Estimates, from a fitted model

compound | ML-estimated band gap [eV]
K₂Ba₀.₄Sr₀.₆Mo₂O₈, 4.16
Li₀.₁₉Na₀.₈₁AsSe₂, 1.71
CdI₁.₇₅Br₀.₂₅, 3.41
Cu2ZnSn0.18Ge0.82S4, 2.00
Ca₂.₈Sr₀.₂B₂N₄, 3.78
SnSeO, 1.49
K3PO4 [Pmn21], 6.09
Cs0.05Rb1.95SnAs2Se6, 1.50
AlP0.93Au0.07, 1.74
molybdenum niobium sulfide Mo₀.₉₆Nb₀.₀₄S₂, 1.84
hexagonal sodium europium arsenide NaEuAs [P6̄2m], 0.74
FePrTl₀.₉Eu₀.₁S₃, 1.03
YSb₀.₂P₀.₈Pb₂O₆, 3.52
cesium barium lead iodide Cs₄BaPb₃I₁₂, 2.16
FeSb₂NO₅, 2.21
triclinic AlDy₃S₃O₃ [P1̄], 3.12
ZnB₂S₄, 3.56
strontium calcium indium sulfide Sr₉Ca₅In₂S₁₇, 3.42
rubidium sodium scandium iodide Rb₂NaScI₆, 2.83
La₂Na₂As₂S₉, 2.57
Mg₂TeBr₂O₃, 4.40
ruthenium zirconium sulfide Ru₀.₇₅Zr₀.₂₅S₂, 0.90
CsInSe3, 2.04
vanadium niobium copper selenide V₀.₇Nb₀.₃Cu₃Se₄, 1.42